Surrogate-model predictions

CaGe₂O₅ (010) with a Gd₂BiO₂ (001) overlayer; ML-predicted r2SCAN+rVV10 (remark: this method failed a lab check: work of separation); interfacial work of separation: 2.22 J/m2
Rh(111) on WSi2(101) (molybdenum disilicide structure); ML-predicted r2SCAN+rVV10 (remark: this method has passed no lab check, and failed one on pairs that react); interfacial work of separation: 4.7 J/m2
Si₂N₂O (110) with a Sn (100) overlayer; ML-predicted r2SCAN+rVV10 (remark: this method failed its lab check); interfacial work of separation: 1.08 J/m2
TiIr₃ (100) with a MoSi₂ (110) overlayer; ML-predicted r2SCAN+rVV10; interfacial work of separation: 5.32 J/m2
Cmcm ZrSi2(001) on Pm-3m TbMg(110); ML-predicted r2SCAN+rVV10; interfacial work of separation: 2.32 J/m2
TbZn (100) with a V (111) overlayer; ML-predicted r2SCAN+rVV10; interfacial work of separation: 3.59 J/m2
Zr₅Al₃C (101̄0) with a FeAl₆ (001) overlayer; ML-predicted r2SCAN+rVV10; interfacial work of separation: 3.06 J/m2
CaZrO₃ (100) with a Mg₂GeO₄ (110) overlayer; ML-predicted r2SCAN+rVV10; interfacial work of separation: 3.25 J/m2
SrGa₄ (101) with a VTc (110) overlayer; ML-predicted r2SCAN+rVV10; interfacial work of separation: 3.39 J/m2
Pmmn CuTe(001) on P4/mmm TiAlN2(001) [rock salt (100)]; ML-predicted r2SCAN+rVV10; interfacial work of separation: 1.17 J/m2
Fm-3m ThN(100) on I4/mcm Fe2B(211); ML-predicted r2SCAN+rVV10; interfacial work of separation: 2.83 J/m2
Pnma Nb2C(100) on I-42d AgInTe2(110); ML-predicted r2SCAN+rVV10 (remark: this method failed a lab check: work of separation); interfacial work of separation: 2.09 J/m2
Ti₂GaN (0001) with an YRh₂ (111) overlayer; ML-predicted r2SCAN+rVV10; interfacial work of separation: 3.8 J/m2
TmIn₃ (110) with a Zr (0001) overlayer; ML-predicted r2SCAN+rVV10; interfacial work of separation: 2.68 J/m2
tetragonal GeO₂ (100) with a SnSe (100) [Pnma] overlayer; ML-predicted r2SCAN+rVV10; interfacial work of separation: 0.33 J/m2
Cmcm Nb2B3(111) on I4/mmm TiAl3(101); ML-predicted r2SCAN+rVV10; interfacial work of separation: 3.54 J/m2
Pnma PtSi(100) on P63/mmc LiO(0001); ML-predicted r2SCAN+rVV10 (remark: this method failed a lab check: work of separation); interfacial work of separation: 2 J/m2
Al (100) with a PtGe (001) overlayer; ML-predicted r2SCAN+rVV10; interfacial work of separation: 2.15 J/m2
YPt₃ (110) with an YB₆ (111) overlayer; ML-predicted r2SCAN+rVV10; interfacial work of separation: 3.32 J/m2
Zr₂Ni (110) with an Au (110) overlayer; ML-predicted r2SCAN+rVV10; interfacial work of separation: 3.89 J/m2
hexagonal BN (0001) with a PrH₂ (111) overlayer; ML-predicted r2SCAN+rVV10 (remark: this method failed a lab check: work of separation); interfacial work of separation: 0.21 J/m2
Ni₃N (0001) with a Bi (0001) overlayer; ML-predicted r2SCAN+rVV10; interfacial work of separation: 1.61 J/m2
P63/mmc Sr(0001) on P-3m1 SrMg2N2(0001); ML-predicted r2SCAN+rVV10 (remark: this method failed a lab check: work of separation); interfacial work of separation: 0.64 J/m2
Fm-3m Pd(111) on P63mc CdS(11-20); ML-predicted r2SCAN+rVV10 (remark: this method failed a lab check: work of separation); interfacial work of separation: 1.6 J/m2